Output of a DFT surrogate for possibly hypothetical materials (not calculations)

[ML-r2SCAN+rVV10 with HSE06 band edges] bct In (110) contact on monoclinic Sr₂B₂O₅ (001) (remark: this method failed a lab check): electron barrier = 2.18 eV
[ML-r2SCAN+rVV10 with HSE06 band edges] I4/mmm WSi2(001) on F-43m ZnSe(110) (remark: this method failed a lab check): electron barrier = 0.81 eV